Machine-learning estimates, not calculations

Sn (110) covered by Nb3Te (110) by ML-estimated r2SCAN+rVV10 -> work of separation 3.5 J/m²
Nb3Ge (111) covered by YIr2 (100) by ML-estimated r2SCAN+rVV10 -> work of separation 4.26 J/m²